Output of a DFT surrogate for possibly hypothetical materials (not calculations):

| Compound | Space group | Theory | ΔE_f [eV per atom] |
|---|---|---|---|
| YbAgSb | Pnma | ML-r2SCAN meta-GGA | -0.78 |
| orthorhombic Ni2BaAs4 | Immm | ML-r2SCAN meta-GGA | -0.58 |
| triclinic C8H14Cl4CuN4S2 | P-1 | ML-r2SCAN+rVV10 | -0.25 |
| monoclinic RbTe2O6 | C2/m | ML-r2SCAN meta-GGA | -1.22 |
| LaGdZrO5 | P21/c | ML-r2SCAN meta-GGA | -3.74 |
| monoclinic TiMgAc2O6 | P21/c | ML-HSE06 hybrid DFT | -3.39 |
| cubic InMg6LiO8 | Fm-3m | ML-r2SCAN meta-GGA | -2.68 |
| orthorhombic FeHf2Ge3As2Te | Pnma | ML-r2SCAN+rVV10 | -0.47 |